All results below come from a machine-learned surrogate that estimates what the named method would give; none is a calculation or measurement. Some random noise has been added.

Going by surrogate r2SCAN meta-GGA, the relaxed separation work for Ag (111) on Ta-ended TaB2 (0001) (aluminium diboride type) with S at a coverage of 0.67 ML trapped beneath the film (remark: not checked against measurements) should be 0.60 J/m².
Here the relaxed work of adhesion for Os (0001) on BeO (11-20) (wurtzite type) with Cl at 12.3 atoms per nm² trapped beneath the film (remark: not checked against measurements) is given by surrogate r2SCAN meta-GGA as about 0.2 J/m².
Question: For Au (111) on OsO2 (110) (rutile type) with 6.4e14 atoms/cm² of S between them (remark: this method has passed no lab check, and failed one on pairs that react), what is the work of separation (relaxed, with the impurity staying on whichever surface gives the lower energy) in surrogate r²SCAN+rVV10? Answer: about 0.5 J/m².
What does surrogate r2SCAN meta-GGA give for the relaxed work of adhesion of CuAu (101) deposited over 3.7 atoms/nm² of Al on WSi2 (101) (molybdenum disilicide type) (remark: not checked against measurements)? 2.4 J/m².
The interfacial work of separation that surrogate r2SCAN meta-GGA assigns to Ru (0001) deposited over 8.1 atoms of S per square nanometre on Si-ended La2SiO5 (010) (X1 oxyorthosilicate type) (remark: not checked against measurements) is 0.09 J/m².
For Be (0001) on MoB2 (10-14) (rhombohedral MoB2 type) with Ti at 5.7 atoms per nm² where the two meet (remark: not checked against measurements), the surrogate r2SCAN meta-GGA relaxed work of separation is 2.1 J/m².
The relaxed film-substrate work of separation obtained with surrogate r²SCAN+rVV10 for W (110) on AlF3 (01-12) (rhombohedral trifluoride type) with O impurities at 2.8e14 cm⁻² where the two meet (remark: this method failed a lab check: a work of adhesion's change between two substrates) is about 0.9 J/m².
We consider Ni (001) on Pd-ended PdCoO2 (0001) (delafossite type) with 1.4e15 O atoms per square centimetre between them (remark: not checked against measurements), for which the surrogate r2SCAN meta-GGA relaxed adhesion energy (work per area to split the interface, minimized over which surface keeps the impurity) is 2.5 J/m².
Based on surrogate r2SCAN meta-GGA, the relaxed interfacial work of separation for Ti (0001) bonded to Sr-ended SrHfO3 (010) (orthorhombic perovskite type) with F at a dose of 6.5e14 cm^-2 in between (remark: not checked against measurements) is estimated at 1.2 J/m².
System: Sn (100) on LiTaO3 (10-10) (lithium niobate type) with F at a coverage of 0.56 ML trapped beneath the film (remark: not checked against measurements); functional: surrogate r2SCAN meta-GGA; relaxed separation energy per unit area: 0.7 J/m².
